Rough figures, taken from calculations and perturbed at random.

In this work, the E_bind (> 0 is attractive) for EF at midgap for As on Te's site next to In on Cd's site in zinc-blende CdTe (F-43m) at the approximate HSE level is about 0.7 eV.
For the E_bind (> 0 is attractive) for (Mg_Zr-Si_Zr)⁰ from Mg_Zr⁰ + Si_Zr⁰ for the magnesium–silicon complex (Mg_Zr–Si_Zr) in monoclinic zirconium dioxide (P2₁/c, no. 14) (remark: the host may rearrange around Mg_Zr–Si_Zr(0)), the approximate HSE value is 1.07 eV.
If approximate HSE is used for the niobium–vacancy complex (Nb_Hf–V_O) in baddeleyite-type hafnia, the resulting E_bind (> 0 is attractive) for (Nb_Hf-V_O)³⁺ from Nb_Hf¹⁺ + V_O²⁺ is about 0.16 eV.
Within approximate r²SCAN, the E_bind (> 0 is attractive) for (Ta_Zr-Y_Zr)⁰ from Ta_Zr¹⁺ + Y_Zr¹⁻ for the tantalum–yttrium complex (Ta_Zr–Y_Zr) in monoclinic zirconium dioxide comes to about 0.2 eV.
Our approximate HSE estimate of the E_bind (> 0 is attractive) for EF at midgap for the zirconium–vacancy complex (Zr_Hf–V_Hf) in polar orthorhombic hafnia (Pca2₁, no. 29) (remark: Zr_Hf–v_Hf(-4) may not be converged; Zr_Hf–v_Hf can rearrange into a lower defect; v_Hf(-4) may not be converged; v_Hf can rearrange into a lower defect) is about 0.23 eV.
With the approximate PBE0 functional, the E_bind (> 0 is attractive) for (C_O-Y_Hf)²⁺ from C_O³⁺ + Y_Hf¹⁻ for the carbon–yttrium complex (C_O–Y_Hf) in m-hafnia works out to 1.2 eV.
When N on Ge's site next to interstitial O in diamond-cubic Ge (Fd-3m) is treated with approximate HSE, the E_bind (> 0 is attractive) for (N_Ge-Oᵢ)⁰ from N_Ge⁰ + Oᵢ⁰ is about 1.02 eV.
In the case of C on B's site next to interstitial H in BN (F-43m), the E_bind (> 0 is attractive) for EF at the CBM from approximate HSE is about 2.2 eV.
If you need the E_bind (> 0 is attractive) for EF at midgap for Nb on Hf's site next to Sr on Hf's site in monoclinic HfO2 (P21/c), approximate HSE gives about 0.92 eV.
For the boron–boron complex (B_N–B_N) in h-boron nitride (P6₃/mmc, no. 194), approximate HSE gives the E_bind (> 0 is attractive) for EF at the CBM as -0.43 eV.
